Estimates, from a fitted model

For each compound: ML-estimated lattice thermal conductivity [W/m·K]; ML-estimated thermal conductivity [W m⁻¹ K⁻¹]; ML-estimated Debye characteristic temperature [kelvin]
praseodymium cadmium selenide (PrCd₂Se): 2.03 13.9 209
Nd₃AsS₂: 10.2 21.6 284
vanadium iron bromide (VFeBr): 6.4 4.20 233
tantalum nickel cobalt antimonide (Ta₀.₈₁Ni₀.₀₄Co₀.₉₆Sb): 2.72 3.28 321
copper thallium bismuth telluride (Cu₀.₀₀₁₄Tl₀.₀₀₈₆Bi₂Te₃): 1.05 1.47 160
Cs₃BiSbBr₉: 0.285 0.245 126
zinc mercury telluride (Zn₀.₉₆Hg₀.₀₄Te): 6.0 4.97 219
SbSiO₃: 4.38 4.21 338
Cu₃AsP₂: 1.99 14.6 300
Ni0.8Hg0.2S: 2.55 4.62 269
TbAlIr intermetallic (P6̄2m, no. 189): 5.1 14.1 242
ScCoSn intermetallic: 5.7 4.50 356
YbFe4P2: 5.2 6.7 354
AgCl₁₃HfS₂: 0.465 0.66 147
Nd0.85Os0.75Fe3.25Sb12: 1.19 1.41 291
CoSiPt: 4.66 5.1 341
Sb2S2Ru: 5.8 4.95 322
ytterbium copper phosphide (YbCuP): 5.0 4.60 296
CoSb₂S (Im3̄, no. 204): 5.7 5.5 319
silver indium zinc selenide (Ag₀.₉₄InZn₀.₀₆Se₂): 0.450 0.83 171
GeTm₃SbTe₇: 0.69 0.61 188
iridium nickel selenide (Ir₀.₈₈₂₇Ni₀.₀₂₇₃Se₂): 7.9 3.96 240
Cu3SnP7: 3.94 3.26 387
CeNb₂Te₂P₃: 4.41 2.56 280